Throughout this document, values are a machine-learned model's estimates of what the named functional would produce, not calculations or measurements. Some random noise has been added.

In the ML-DFT-HSE06 description of O on As's site next to Si on Ga's site in zinc-blende GaAs (F-43m), the pair binding energy (positive = bound) for neutral pair from neutral constituents is 0.22 eV.
Here the binding energy for neutral pair from neutral constituents (> 0 is attractive) for the vacancy-Ba pair (Vac_{Al}–Ba_{Al}) in rhombohedral perovskite LaAlO3 is given by ML-DFT-HSE06 as 1.0 eV.
The ML-DFT-HSE06 number for the pair binding energy for neutral pair from neutral constituents (energy cost of separating the pair) of the Cᵢ-Sr_{Si} associate in alpha-quartz SiO₂ is about 4.7 eV.
The ML-DFT-HSE06 data give the E<sub>bind</sub> for neutral defects (positive if bound) for interstitial Li next to interstitial N in rutile TiO2 (P42/mnm) as 2.3 eV.
